Task: estimate the ML-r2SCAN with hybrid band edges result for amorphous CrNdO3 on AlGaAs2 (remark: a learned potential made the glass; this method failed a lab check; 4f levels left out).
Answer: ΔEc (CrNdO3 relative to AlGaAs2) 0.83 eV